- Ac3YO6 [Ia-3], Y on Ac's site, in the growth that favours it most: ML-r²SCAN with HSE06 band edges (remark: further charges may be stable) formation energy with Fermi level in mid gap 0.04 eV
- ZnAuPS4 [I-4], Sb on Au's site: an ML model of the study of a defect (r²SCAN+rVV10, against HSE06's band edges, with one trapped carrier's self-interaction removed) (remark: further charges may be stable) defect's formation energy in mid-gap, under the growth that favours it 1.92 eV